Estimates, from a fitted model

For each compound: ML-estimated highest phonon frequency [cm-1]; ML-estimated atomic volume [Å³]; ML-estimated Debye temperature [K]
K3MnS2 [Pnma] is 310 29.6 231
Ca2ScTa2GaO10 is 870 12.17 450
WGa2 is 270 15.54 327
Li3Dy2Sb3O12 is 770 11.61 477
Mg2SnGeAs4 [Pmn2_1, No. 31] is 320 25.7 281
TiTl2Co3Ni3F18 is 620 13.25 336
TiFeBi0.66Nd0.34PbO6 is 720 12.74 341
SO is 950 19.49 205
La3Fe2I2 is 220 29.6 168
GaAs0.63P0.37 is 360 21.7 371
Yb2Zr2O7 is 750 12.62 506
Sr2LaH2Cl5 is 750 23.5 252
Hf0.3Zr0.7SiO4 is 1000 10.96 669
Li13Ge4 is 430 15.87 423
Na3EuBr6 is 210 30.9 156
Sr2FeSO6 is 1000 12.69 402
NbTl3S4 is 410 27.9 132
Tb2Co3Si2 is 370 16.37 362
KS3V is 490 24.1 212
Ni0.98Co0.02Sb0.84As0.15Bi0.01S is 360 17.14 314
Sb2HCdF13 is 1200 14.21 214
PrAs0.95P0.05O4 [C2/c, No. 15] is 880 13.10 435
MgIrN2 is 710 10.24 462
Co1.2C6H4.8 is 3400 9.99 342